# Surrogate-model predictions for possibly hypothetical materials (not simulated directly)

ML-r²SCAN+rVV10 with HSE06 band edges run on P42/mnm SnO2(100) on R-3c AlF3(11-20), fit 2 finished: barrier height for holes going from SnO₂ to AlF₃ = 2.7 eV
ML-r²SCAN run on MgFeAgP (P4/nmm) finished: estimated bandgap energy = 0.0 eV
ML-r²SCAN+rVV10 with HSE06 band edges run on F-43m CdSe(110) contacted by R-3m Pt₂Te₃(0001) (remark: this method failed a lab check) finished: n-type barrier height = 0.1 eV
ML-r²SCAN+rVV10 with HSE06 band edges run on Pb(001)/BaO(110) finished: n-type barrier height = 0.6 eV
ML-r²SCAN+rVV10 run on amorphous Zr44S56 (remark: a learned potential made the glass) finished: mass density (ρ) = 5.0 g/cm^3
ML-r²SCAN run on CsNaTeOF6 (Cmc21) finished: formation energy per atom = -2.4 eV/atom
ML-r²SCAN run on Ba₃Cu (P4/mmm) finished: intraband plasma frequency = 2.7 eV
ML-r²SCAN run on La11CrGa20O48 (F222), (100) surface finished: surface formation energy = 1.4 J/m²
ML-r²SCAN+rVV10 run on Fm-3m GeTe(110) on P63/mmc InGaO3(0001) (remark: this method failed a lab check) finished: interfacial work of separation = 0.7 J/m²
ML-r²SCAN run on HfRh₃/AlSb(001) contact finished: interface energy per unit area = 0.1 J/m²
ML-r²SCAN run on BeAl₂GeAs₄ (I-42m), temperature: 300 finished: isotopically pure average lattice thermal conductivity at 300 K (r2SCAN, BTE) = 57 W/mK
ML-r²SCAN run on Ta₇₃Al₉B₁₈ amorphous alloy (remark: a learned potential made the glass) finished: formation energy per atom = -0.1 eV/atom
ML-r²SCAN run on bismuth in tantalum at 450 K finished: grain boundary segregation free energy = -0.8 eV
ML-r²SCAN run on (11-20) WMo₃BC₃ surface (P-6m2) finished: work function Φ = 4.4 eV
ML-r²SCAN+rVV10 run on Y₂Nb₃BiSe₆O₂₄ (Aem2) finished: m_e* = 2.6 m₀
ML-QSGW run on Sr₂AlH₇ (P-3m1) finished: estimated bandgap energy = 5.0 eV
ML-r²SCAN run on C4H7GaO8 (Ibam), (101) surface, from the bulk band edges finished: ionization potential = 7.4 eV
ML-HSE run on (101) KNaDyNbO₅ surface (P4/nmm), from the bulk band edges (remark: 4f levels left out) finished: ionization potential = 5.1 eV
ML-optB86b-vdW run on AgGaSeS (Cc) finished: formation energy per atom = -0.5 eV/atom
ML-r²SCAN+U run on BiCo(PO₄)₂ (P-3m1) finished: hole eff. mass = 2.9 m₀
ML-r²SCAN run on Mn3In on amorphous HfO2 (remark: a learned potential made the glass; this method failed a lab check) finished: effective gate work function φ_m,eff = 4.1 eV
ML-r²SCAN with HSE06's shift run on amorphous 51.7Ta₂O₅·33.3ZrO₂·15Sc₂O₃ (remark: a learned potential made the glass; this method failed a lab check) finished: estimated Tauc optical gap = 4.8 eV
ML-HSE run on Ru₃ZnSn₄ (P-4n2) finished: estimated bandgap energy = 0.6 eV
ML-r²SCAN+U run on NaCoCO₄ (Pnma), T = 300 K finished: isotope-pure lattice thermal conductivity (LTC) = 5 W/mK